Surrogate-model predictions

{"formula": "rutile (TiO2)", "case": "complex of the C interstitial and the H interstitial", "xc": "surrogate HSE06", "remark": "shallow levels aren't counted", "charge-state transition level (+/0) under the CBM [eV]": 0.42}